* RbGdBeF6 (P21/m): ML-r2SCAN mh* 18.3 m_e